Estimates, from a fitted model

# ML-estimated bulk modulus [GPa]
SePt: 100
NiIr: 280
Ce₃Fe₄Sn₄: 79
LuP₀.₆₃Ge₁.₃₇Ru₂: 170
Zr₅GaSn₂: 110
TiNNi: 230
cubic YC₁₀ (space group #204): 160
Te3Co3Sb4: 90
Al₈O₁₅: 230
TiGa: 120
GeH₉BC₂: 10
Cs0.83Fe1.72Se1.8Te0.2 (space group I4/mmm): 24
monoclinic Ga₂₀Ni₁₁Sm₄ (space group #12): 110
SbSeCl: 26
OsC₂: 380
FePt₈: 270